Estimates, from a fitted model

The ML-estimated band gap of InF0.03P0.97S4 (room temperature) is 3.42 eV. The ML-estimated Debye temperature θ_D of CrSn intermetallic (room temperature) is 287 kelvin. The ML-estimated in-plane lattice constant of the nickel strontium titanium oxide Ni0.3Sr0.7TiO3 (No. 221) (room temperature) is 4.85 Angstrom. The ML-estimated Debye temperature θ_D of Nb0.31V0.69 intermetallic (room temperature) is 335 kelvin.